# Machine-learning estimates for real and hypothetical materials (not first-principles results)

According to ML-r2SCAN, B and In on each other's sites in In21B8AsN28 (space group Cm) (charge: 0) has a formation energy of a close antisite pair of 0.71 eV.

According to ML-r2SCAN+rVV10 with HSE06 band edges, Cl_S in TeSnS3 (space group Pnma) (growth conditions giving the lowest defect formation energy) (remark: further charges may be stable) has a formation energy ΔEf with the Fermi level at the center of the bandgap of 0.41 eV.

At the ML-r2SCAN, quasi-harmonic to first order level, intermetallic Zr5Ir2Ag (space group I4/mcm) shows a mean linear thermal expansion coefficient at 300 K from r2SCAN of 9.1 ppm/K.

At the ML-r2SCAN level, Ti5Ge9C (space group Amm2) shows an enthalpy of formation of -0.41 eV atom⁻¹.